These calculated values have been blurred a little, so none is exact.

In this work, the minimum computed energy of the pair at 4.36 Å relative to the pair at its shortest separation (total charge -1) for the complex formed by beryllium at the silicon position and vanadium at the silicon position in 4H-silicon carbide (P63mc) at the approximate r2SCAN level is about 0.70 eV.
With exchange and correlation described by approximate r2SCAN, the minimum computed energy of the pair at 3.79 Å relative to the pair at its shortest separation (total charge -1) for the complex formed by fluorine at the oxygen position and a zinc vacancy in wurtzite zinc(II) oxide is 0.66 eV.
The short answer is that the approximate r2SCAN minimum computed energy of the pair at 4.24 Å relative to the pair at its shortest separation (total charge -4) for the complex formed by carbon at the oxygen position and strontium at the hafnium position in ordered Hf0.5Zr0.5O2 (Pc, compositionally ordered alloy) is about -0.8 eV.
Note on the complex formed by lanthanum at the hafnium position and nitrogen at the oxygen position in hafnium orthosilicate (I41/amd): minimum computed energy of the pair at 4.24 Å relative to the pair at its shortest separation (total charge -2) with approximate r2SCAN is -0.28 eV.
In the approximate r2SCAN description of the complex formed by a silicon-on-carbon antisite and a silicon-on-carbon antisite in 4H-silicon carbide, the minimum computed energy of the pair at 4.36 Å relative to the pair at its shortest separation (total charge 0) is 0.25 eV.
For reference, the approximate r2SCAN minimum computed energy of the pair at 3.62 Å relative to the pair at its shortest separation (total charge -1) for the complex formed by carbon at the silicon position and nitrogen at the oxygen position in low quartz (silicon dioxide) is about 0.8 eV.
[approximate r2SCAN] The minimum computed energy of the pair at 4.25 Å relative to the pair at its shortest separation (total charge -2) for the complex formed by lanthanum at the zirconium position and nitrogen at the oxygen position in zircon-type ZrSiO4 is -0.51 eV.
Approximate r2SCAN predicts the minimum computed energy of the pair at 4.52 Å relative to the pair at its shortest separation (total charge -3) for the complex formed by fluorine at the oxygen position and a hafnium vacancy in monoclinic hafnia (P21/c) to be 1.25 eV.
The minimum computed energy of the pair at 3.23 Å relative to the pair at its shortest separation (total charge -1) for the complex formed by sodium at the zinc position and sulfur at the oxygen position in zincite (zinc(II) oxide), according to approximate r2SCAN, is about -0.54 eV.
Estimated minimum computed energy of the pair at 5.45 Å relative to the pair at its shortest separation (total charge 0) for Al on Si's site next to Sb on Si's site in diamond cubic Si (Fd-3m) (approximate r2SCAN): 0.4 eV.
System: Cu on Ga's site next to Te on As's site in zinc-blende GaAs (F-43m); functional: approximate r2SCAN; minimum computed energy of the pair at 4.7 Å relative to the pair at its shortest separation (total charge -1): about 0.35 eV.
For Mg on Sc's site next to N on O's site in cubic Sc2O3 (Ia-3), we find the approximate r2SCAN minimum computed energy of the pair at 3.87 Å relative to the pair at its shortest separation (total charge -2) to be about -0.18 eV.
